formula, space group, theory, hole mass [m_e]
C₆H₈Cl₂CuO₂, C2/m, ML-r2SCAN+rVV10, 9.4